# Neural-network predictions for possibly hypothetical materials (not simulated directly)

We ran ML-DFT (r2SCAN) on Ba2 Bi1 O6 Tl1 (C2/m) and found that its bulk modulus is 114 GPa. We ran ML-DFT (r2SCAN) on Ca3 Co5 Hf4 Li6 Pt6 (Pmm2) and found that its bulk modulus is 89 GPa.